Surrogate-model predictions

At the ML-r2SCAN+rVV10 level, a corundum-type Mg4Nb2O9 (0001)/orthorhombic YAlO3 (110) stack shows a work of interfacial separation of 1.96 J/m2.

At the ML-r2SCAN+rVV10 level, a tetragonal Sr4P2O (001)/tetragonal AgTaF6 (110) stack shows a work of interfacial separation of 0.62 J/m2.

At the ML-r2SCAN+rVV10 level, an orthorhombic BiInO3 (100)/rhombohedral NaErS2 (10-14) stack shows a work of interfacial separation of 0.97 J/m2.

According to ML-r2SCAN+rVV10, Pm-3m NdCd(110) on Cmcm ScSi(001) has a work of interfacial separation of 1.91 J/m2.

At the ML-r2SCAN+rVV10 level, a cubic HoTl (100)/cubic Ca (100) stack shows a work of interfacial separation of 1.72 J/m2.

According to ML-r2SCAN+rVV10, a C49 ZrSi2 (021)/cubic Si (110) stack (remark: this method failed a lab check: work of separation) has a work of interfacial separation of 2.34 J/m2.

According to ML-r2SCAN+rVV10, a fcc Co (100)/tetragonal TaO2 (100) stack has a work of interfacial separation of 2.18 J/m2.

According to ML-r2SCAN+rVV10, a triclinic HfZrO4 (101) [baddeleyite (-101)]/β-CdUO4 (010) stack has a work of interfacial separation of 1.31 J/m2.

According to ML-r2SCAN+rVV10, a monoclinic Pd5B2 (100)/cubic ScPd3 (111) stack has a work of interfacial separation of 3.31 J/m2.

At the ML-r2SCAN+rVV10 level, a tetragonal HfSiS (001)/hexagonal Zn (0001) stack shows a work of interfacial separation of 0.49 J/m2.

According to ML-r2SCAN+rVV10, a cubic FeNi3 (100)/orthorhombic Y3Ge5 (011) stack has a work of interfacial separation of 3.55 J/m2.

According to ML-r2SCAN+rVV10, a fcc Pt (111)/orthorhombic BiVO4 (010) stack (remark: this method failed a lab check: work of separation) has a work of interfacial separation of 0.95 J/m2.

According to ML-r2SCAN+rVV10, a rhombohedral RbLuSe2 (10-14)/pyroxene-type BiGaO3 (001) stack has a work of interfacial separation of 0.71 J/m2.

At the ML-r2SCAN+rVV10 level, an orthorhombic Cr3C2 (001)/β′-TaRu (110) stack shows a work of interfacial separation of 5.44 J/m2.

At the ML-r2SCAN+rVV10 level, Im-3m Nb(110) on Cmcm HfTe5(010) shows a work of interfacial separation of 1.7 J/m2.

At the ML-r2SCAN+rVV10 level, an orthorhombic BaZnOS (010)/rhombohedral RbLuS2 (10-14) stack shows a work of interfacial separation of 0.47 J/m2.